Machine-learning estimates, not calculations

When Sc on Zn's site next to interstitial N in ZnTe (F-43m) is calculated with estimated HSE06, the binding energy (positive if they attract) (Sc_Zn(+1) + N_i(0) → Sc_Zn–N_i(+1)) is 0.38 eV.
When a nitrogen–silver defect pair (N_O–Ag_Ti) in antiferrodistortive strontium titanium trioxide is calculated with ML-estimated HSE06, the binding energy (positive if they attract) (Fermi level at the host's own trapped hole's level) is 0.4 eV.
When a beryllium–arsenic defect pair (Be_Ga–As_Ga) in α-gallium mononitride is calculated with surrogate HSE06 (remark: shallow levels aren't counted), the transition level above valence band (+1/-1) is 2.92 eV.
When helium hopping between interstitial positions in tetragonal zirconium(IV) oxide (charge state 0) is calculated with surrogate HSE06, the migration barrier is 1.23 eV.
When a hydrogen–beryllium defect pair (H_i–Be_Zr) in zirconium(IV) silicate (I4_1/amd, No. 141) is calculated with surrogate HSE06 (remark: shallow levels aren't counted), the transition level above valence band (+2/+1) is 0.11 eV.
We ran ML-HSE06 on a sodium–phosphorus defect pair (Na_i–P_Si) in c-elemental silicon and found that its binding energy (positive if they attract) (P_Si(+1) + Na_i(+1) + 2 e⁻ → P_Si–Na_i(0)) is 0.07 eV.
When a sodium–hydrogen defect pair (Na_i–H_i) in cubic diamond (carbon) is calculated with ML-HSE06, the binding energy (positive if they attract) (H_i(+1) + Na_i(+1) → H_i–Na_i(+2)) is -0.66 eV.
When Sc on Hf's site next to interstitial N in monoclinic HfO2 (P21/c) is calculated with ML-estimated HSE06, the binding energy (positive if they attract) (Sc_Hf(-1) + N_i(+2) → Sc_Hf–N_i(+1)) is 0.93 eV.
When a zinc–boron defect pair (Zn_Al–B_Al) in alpha-aluminum(III) oxide (R-3c, No. 167) is calculated with ML-estimated HSE06 (remark: shallow levels aren't counted), the transition level above valence band (+2/+1) is 0.27 eV.
When a complex of an interstitial vanadium atom and lithium on the beryllium site in bromellite (beryllium monoxide) is calculated with ML-predicted HSE06, the binding energy (positive if they attract) (Li_Be(-1) + vanadium_i(-3) → Li_Be–vanadium_i(-4)) is -1.12 eV.
We ran ML-predicted HSE06 on a tungsten–iodine defect pair (W_B–I_N) in c-boron nitride and found that its binding energy (positive if they attract) (Fermi level at the valence band's top) is -2.83 eV.
When a vacancy–vacancy defect pair (V_Zr–V_Hf) in hafnium zirconate (Pc, No. 7) (atomically ordered alloy) is calculated with surrogate HSE06, the binding energy (positive if they attract) (v_Hf(0) + v_Zr(0) → v_Hf–v_Zr(0)) is 1.33 eV.